Estimated by a model fitted to DFT

crystal & theory & remark & result \\
\hline
RuGe (100) deposited on Ag$_2$BaGeS$_4$ (001) & ML-estimated r2SCAN+rVV10 & - & interface separation energy 1.34 J/m^2 \\
Cd(0001) on Mg-ended KMgF3(001) (cubic perovskite structure) & ML-estimated r2SCAN+rVV10 & this method failed a lab check: a work of adhesion's change between two substrates & work of interfacial separation per unit area 0.3 J/m^2 \\
Ni$_2$Ge (001) deposited on TlAgTe (101) & ML-estimated r2SCAN+rVV10 & this method failed a lab check: work of separation & interface separation energy 1.84 J/m^2 \\
YB$_2$ (10-11) deposited on HgIn (10-14) & ML-estimated r2SCAN+rVV10 & - & interface separation energy 1.86 J/m^2 \\
Nb$_2$B$_3$ (111) deposited on Ni (111) & ML-estimated r2SCAN+rVV10 & - & interface separation energy 3.91 J/m^2 \\
Zr (0001) deposited on WN (10-10) & ML-estimated r2SCAN+rVV10 & - & interface separation energy 4.23 J/m^2 \\
tetragonal HfO$_2$ (001) deposited on Ba$_2$MgWO$_6$ (100) & ML-estimated r2SCAN+rVV10 & - & interface separation energy 1.28 J/m^2 \\
Hf (10-10) deposited on Ta (100) & ML-estimated r2SCAN+rVV10 & - & interface separation energy 4.22 J/m^2 \\
I4/m Ti5Se4(100) on Pnma SrCaSn(100) & ML-estimated r2SCAN+rVV10 & this method failed a lab check: work of separation & interface separation energy 0.97 J/m^2 \\
I4/mcm Pt3Ge(101) on I4/mcm TiSb2(110) & ML-estimated r2SCAN+rVV10 & - & interface separation energy 2.9 J/m^2 \\
Ir$_2$P (111) deposited on PtSe$_2$ (0001) & ML-estimated r2SCAN+rVV10 & - & interface separation energy 1.79 J/m^2 \\
CoAl(110) on WB(110) (α-MoB structure) & ML-estimated r2SCAN+rVV10 & this method has passed no lab check, and failed one on pairs that react & work of interfacial separation per unit area 3.92 J/m^2 \\
TiO$_2$ (112) (I4$_1$/amd) deposited on RbTbS$_2$ (10-14) & ML-estimated r2SCAN+rVV10 & - & interface separation energy 0.51 J/m^2 \\
K$_3$Bi (10-10) deposited on Mg$_2$Sn (111) & ML-estimated r2SCAN+rVV10 & - & interface separation energy 0.49 J/m^2 \\
I4/mmm In(101) on Fm-3m Ag(110) & ML-estimated r2SCAN+rVV10 & - & interface separation energy 1.69 J/m^2 \\
AcH$_2$ (110) deposited on LiTl (110) & ML-estimated r2SCAN+rVV10 & - & interface separation energy 1.04 J/m^2 \\
Pt (111) deposited on TbMg (100) & ML-estimated r2SCAN+rVV10 & - & interface separation energy 4.74 J/m^2 \\
Pmmn Cu3Sn(100) on Fd-3m Ge(111) & ML-estimated r2SCAN+rVV10 & this method failed a lab check: work of separation & interface separation energy 1.7 J/m^2 \\
BiOI (001) deposited on K$_2$HgO$_2$ (001) & ML-estimated r2SCAN+rVV10 & - & interface separation energy 0.24 J/m^2 \\
LaCu$_2$ (10-10) deposited on TmAu (100) & ML-estimated r2SCAN+rVV10 & - & interface separation energy 2.84 J/m^2 \\
Mo$_3$Te$_4$ (10-11) deposited on KI (100) & ML-estimated r2SCAN+rVV10 & this method failed a lab check: work of separation & interface separation energy 0.38 J/m^2 \\
ZrSi (001) deposited on α-W (110) & ML-estimated r2SCAN+rVV10 & - & interface separation energy 4.22 J/m^2 \\
cubic LaAlO$_3$ (110) deposited on ScNbO$_4$ (110) & ML-estimated r2SCAN+rVV10 & - & interface separation energy 2.04 J/m^2 \\
Be (0001) deposited on CuAl$_2$ (101) & ML-estimated r2SCAN+rVV10 & - & interface separation energy 2.49 J/m^2 \\
Cmcm ZrSi2(001) on Pnnm FeSe2(010) & ML-estimated r2SCAN+rVV10 & this method failed a lab check: work of separation & interface separation energy 1.63 J/m^2 \\
Pt$_2$Ge (11-21) deposited on TbMg (100) & ML-estimated r2SCAN+rVV10 & - & interface separation energy 3.71 J/m^2 \\
Pm-3m NiAl(110) on P-3m1 MgI2(0001) & ML-estimated r2SCAN+rVV10 & this method failed a lab check: work of separation & interface separation energy 0.24 J/m^2 \\
Pt (111)/SiO$_2$ (110) (rutile type) interface & ML-estimated r2SCAN+rVV10 & this method failed a lab check: a work of adhesion's change between two substrates & work of interfacial separation per unit area 0.73 J/m^2 \\
orthorhombic IrGe (001) on a tetragonal K2PtCl4 (100) substrate & ML-estimated r2SCAN+rVV10 & this method failed a lab check: work of separation & interface separation energy 0.35 J/m^2 \\
Fm-3m Rh(111) on Pmmn TaNi3(001) & ML-estimated r2SCAN+rVV10 & - & interface separation energy 4.8 J/m^2 \\
R-3m Ti5Al2C3(0001) on Pm-3m LaMg(111) & ML-estimated r2SCAN+rVV10 & - & interface separation energy 2.23 J/m^2 \\
CaBr$_2$ (100) deposited on ZnV$_2$O$_6$ (10-1) & ML-estimated r2SCAN+rVV10 & - & interface separation energy 0.39 J/m^2 \\